Machine-learning estimates, not calculations

Crystal  Method  Remark  Work of separation W_sep [J m-2]
Pm-3m LaPb₃(110) with an I4/mcm Ta₅Si₃(110) overlayer  ML-predicted r2SCAN+rVV10  -  2.44
Pm-3m HfIr3(111) on P63/mmc WS2(0001)  ML-predicted r2SCAN+rVV10  this method failed a lab check: work of separation  1.64